Learned estimates of DFT results (not calculations):

Calculations on the Pt(111)/monolayer MoSe2 junction with ML-r²SCAN+rVV10 yield a W_ad (unrelaxed) of 1.09 J m-2. Calculations on K4U3Nb6O11 (Pm) with ML-r2SCAN meta-GGA yield an estimated VBM–CBM gap of 0.00 eV. With ML-r²SCAN+rVV10, we obtain for the Sr(001)/Ta-terminated TaB2(0001) interface (remark: this method failed a lab check) an interfacial cleavage energy of 1.93 J m-2. Calculations on Pr2O2S(0001) with a hexagonal MoTe2(0001) overlayer with ML-r²SCAN+rVV10 (remark: this method failed a lab check) yield a work of separation (WoS) of 0.39 J m-2. With ML-DFT (PBEsol), we obtain for YZnSn (P63/mmc) an estimated VBM–CBM gap of 0.00 eV. With ML-r²SCAN+rVV10, we obtain for CsSnPS4 (Pnma) an isotopically pure average lattice thermal conductivity at 300 K (r2SCAN, BTE) of 0.48 W/mK. With ML-r²SCAN+rVV10, we obtain for the Pd(100)/monolayer WSi2N4 junction a W_ad (unrelaxed) of 0.71 J m-2. Calculations on ZnGa11Se16 (C222) with ML-r²SCAN+U yield a formation enthalpy of -0.68 eV per atom. With ML-r²SCAN+rVV10 with HSE06 band edges, we obtain for Y2C(0001)/AgInS2(110) (remark: this method failed a lab check) a Φ_Bn of -0.26 eV. With ML-r2SCAN meta-GGA, we obtain for La3TaSi4Rh4 (P-3m1) a ρ(300 K) of 57 micro-ohm cm. Calculations on Mg3TiNi3Ge2O12 (P21/c) with ML-r²SCAN+U yield a bulk modulus B of 158 GPa. With ML-r²SCAN+rVV10, we obtain for ZnGeAsSb (Cc) a shear modulus G of 37.1 GPa. Calculations on (Pb,Cs)O_x-inserted amorphous SiO2/HfO2 (inserted cations: 75% Pb, 25% Cs) with ML-r2SCAN meta-GGA (remark: a learned potential made the glass; this method failed a lab check; the HfO2 is largely crystalline) yield a V_t shift of -1.329 V. With ML-r²SCAN+rVV10 with HSE06 band edges, we obtain for monolayer GaS on Sn(101) (remark: this method failed a lab check) a Φ_Bn of 0.62 eV. Calculations on TiNiSiPt (Pmmm) with ML-r2SCAN meta-GGA yield a bulk modulus B of 209 GPa. With ML-r2SCAN meta-GGA, we obtain for the Zn3BN3 (11-20) surface (R3c) a valence band maximum below the vacuum level of 4.58 eV.